Estimated by a model fitted to DFT

## monoclinic HfO2, Ag_Hf-S_O pair
ML-estimated HSE06 results
remark: shallow levels aren't counted
ε(-1/-3) − E_V: 2.89 eV